{"formula": "amorphous Ta74S18Hf8 oxide", "xc": "ML-r2SCAN+rVV10", "remark": "a learned potential made the glass", "density [g/cm³]": 6.65}
{"formula": "SnFe₇ (1 0 0) surface", "sg": "Im-3m", "xc": "ML-DFT-r2SCAN", "surface energy [J/m2]": 1.88}